Calculated results with some random noise added

Calculations on Ag in interstitial configuration in the +2 charge state in monoclinic HfO2 (unpaired electrons: 1) with approximate r2SCAN yield a hopping barrier for long-range diffusion (within the (1 0 0) plane) of 2.51 eV.

Calculations on Hf in interstitial configuration, q = +4 in quartz-type GeO2 with approximate r2SCAN yield a rate-limiting migration barrier (along [0 0 1]) of 1.49 eV.